Machine-learning estimates, not calculations

When Ge on Si's site next to N on Si's site in beta-Si3N4 [P63/m] is calculated with estimated HSE06, the binding energy (isolated defects minus complex) for Ge_Si⁰ + N_Si⁺² ⇌ (Ge_Si-N_Si)⁺² is 0.22 eV.
We ran estimated HSE06 on the (Mnᵢ–Nb_Zn) defect complex in IGZO [P2/m] (an ordered alloy) and found that its binding energy (isolated defects minus complex) for EF at midgap is -1.55 eV.
When the (La_In–Cu_In) defect complex in indium phosphide is calculated with ML-estimated HSE06, the binding energy (isolated defects minus complex) for Cu_In⁻² + La_In⁰ ⇌ (Cu_In-La_In)⁻² is 0.13 eV.
When the (Ti_Si–Ba_Si) defect complex in sinoite (disilicon dinitride oxide) is calculated with ML-predicted HSE06, the binding energy (isolated defects minus complex) for EF at midgap is 0.52 eV.
We ran surrogate HSE06 on the (Hf_Ga–Cl_As) defect complex in CuAu-type InGaAs₂ (an ordered alloy) and found that its binding energy (isolated defects minus complex) for EF at the CBM is 0.44 eV.
When the (Te_Ge–Ga_Ge) defect complex in germanium is calculated with ML-predicted HSE06, the binding energy (isolated defects minus complex) for Ga_Ge⁻¹ + Te_Ge⁺² ⇌ (Ga_Ge-Te_Ge)⁺¹ is 0.83 eV.
When the (Beᵢ–Sn_Ga) defect complex in gallium nitride is calculated with ML-estimated HSE06, the binding energy (isolated defects minus complex) for Sn_Ga⁺¹ + Beᵢ⁺² ⇌ (Sn_Ga-Beᵢ)⁺³ is -1.06 eV.
When Sc on Al's site next to Si on Al's site in α-Al2O3 [R-3c] is calculated with surrogate HSE06, the binding energy (isolated defects minus complex) for Sc_Al⁰ + Si_Al⁻¹ ⇌ (Sc_Al-Si_Al)⁻¹ is 1.05 eV.
When the (Fᵢ–Cᵢ) defect complex in cubic diamond (carbon) is calculated with surrogate HSE06, the binding energy (isolated defects minus complex) for EF at the VBM is 3.06 eV.
When the (Na_Ga–Ge_Ga) defect complex in β-gallium oxide is calculated with ML-predicted HSE06, the binding energy (isolated defects minus complex) for neutral defects is 3.69 eV.
When the (O_S–La_Mo) defect complex in 2H-molybdenum disulfide [P6₃/mmc] is calculated with ML-estimated HSE06, the binding energy (isolated defects minus complex) for La_Mo⁻¹ + O_S⁰ ⇌ (La_Mo-O_S)⁻¹ is 0.76 eV.
We ran ML-HSE06 on Sn on Si's site next to interstitial C in α-quartz SiO2 [P3221] and found that its binding energy (isolated defects minus complex) for neutral defects is 1.06 eV.
We ran surrogate HSE06 on the (Nᵢ–Fᵢ) defect complex in silicon and found that its binding energy (isolated defects minus complex) for Fᵢ⁺¹ + Nᵢ⁻¹ ⇌ (Fᵢ-Nᵢ)⁰ is 2.15 eV.
We ran surrogate HSE06 on Mg on Si's site next to Te on C's site in 4H-SiC [P63mc] and found that its binding energy (isolated defects minus complex) for Mg_Si⁻¹ + Te_C⁺² ⇌ (Mg_Si-Te_C)⁺¹ is 2 eV.
We ran estimated HSE06 on the (Nb_Hf–In_Hf) defect complex in m-hafnium oxide and found that its binding energy (isolated defects minus complex) for In_Hf⁻¹ + Nb_Hf⁺¹ ⇌ (In_Hf-Nb_Hf)⁰ is 0.34 eV.
We ran ML-predicted HSE06 on C on La's site next to Mg on La's site in hexagonal La2O3 [P-3m1] and found that its binding energy (isolated defects minus complex) for C_La⁺³ + Mg_La⁺¹ ⇌ (C_La-Mg_La)⁺⁴ is 0.72 eV.
We ran ML-predicted HSE06 on the (Vac_N–Sb_Al) defect complex in aluminum nitride and found that its binding energy (isolated defects minus complex) for Sb_Al⁰ + Vac_N⁺¹ ⇌ (Sb_Al-Vac_N)⁺¹ is 2.34 eV.
We ran ML-estimated HSE06 on Ni on Mg's site next to P on Mg's site in MgO [Fm-3m] and found that its binding energy (isolated defects minus complex) for neutral defects is 1.22 eV.
We ran ML-HSE06 on the (S_O–F_O) defect complex in alpha-quartz germanium dioxide [P3₁21] and found that its binding energy (isolated defects minus complex) for F_O⁺¹ + S_O⁰ ⇌ (F_O-S_O)⁺¹ is 0.53 eV.
We ran estimated HSE06 on the (Ge_Zr–Ge_Hf) defect complex in HZO [Pc] (an ordered alloy) and found that its binding energy (isolated defects minus complex) for EF at the CBM is -0.16 eV.
When the (Liᵢ–Cu_Zr) defect complex in monoclinic zirconia is calculated with ML-estimated HSE06, the binding energy (isolated defects minus complex) for EF at midgap is 1.37 eV.
We ran estimated HSE06 on the (Crᵢ–Sn_La) defect complex in rhombohedral lanthanum aluminate [R3̄c] and found that its binding energy (isolated defects minus complex) for neutral defects is 1.7 eV.
When the (Na_B–Ca_B) defect complex in h-boron nitride is calculated with estimated HSE06, the binding energy (isolated defects minus complex) for Ca_B⁰ + Na_B⁰ ⇌ (Ca_B-Na_B)⁰ is 2.57 eV.
We ran ML-estimated HSE06 on the (Asᵢ–Ti_Ga) defect complex in gallium arsenide and found that its binding energy (isolated defects minus complex) for Ti_Ga⁰ + Asᵢ⁰ ⇌ (Ti_Ga-Asᵢ)⁰ is 1.01 eV.
We ran ML-estimated HSE06 on the (Ta_Y–Mg_Y) defect complex in bixbyite yttrium oxide and found that its binding energy (isolated defects minus complex) for Mg_Y⁻¹ + Ta_Y⁺² ⇌ (Mg_Y-Ta_Y)⁺¹ is 0.75 eV.
We ran ML-estimated HSE06 on the (Mo_Sr–Mg_Ti) defect complex in antiferrodistortive strontium titanate and found that its binding energy (isolated defects minus complex) for neutral defects is 4.58 eV.
We ran ML-predicted HSE06 on the (W_Ti–Ga_Ti) defect complex in anatase (titanium dioxide) and found that its binding energy (isolated defects minus complex) for Ga_Ti⁻¹ + W_Ti⁺¹ ⇌ (Ga_Ti-W_Ti)⁰ is 0.16 eV.
When the (B_Sn–Al_Sn) defect complex in rutile tin dioxide is calculated with ML-estimated HSE06, the binding energy (isolated defects minus complex) for Al_Sn⁻¹ + B_Sn⁻¹ ⇌ (Al_Sn-B_Sn)⁻² is -0.26 eV.